Estimated by a model fitted to DFT

Formula  Symmetry  Case  Method  Result
4H-SiC  P63mc  Sn on C's site next to Ti on Si's site  ML-predicted HSE06  binding energy Eb for Sn_C[0] + Ti_Si[0] ⇌ (Sn_C-Ti_Si)[0] (positive = bound) 0.57 eV
wurtzite GaN  P63mc  Ge on Ga's site next to interstitial K  ML-predicted HSE06  binding energy Eb for neutral pair from neutral constituents (positive = bound) -0.34 eV